Machine-learning estimates, not calculations

Task: estimate the surrogate HSE06 result for Ge on Hf's site next to Sr on Hf's site in HfZrO4 (Pc) (an ordered alloy) (remark: shallow levels aren't counted).
Answer: location of ε(0/-2) above the valence band edge 1.49 eV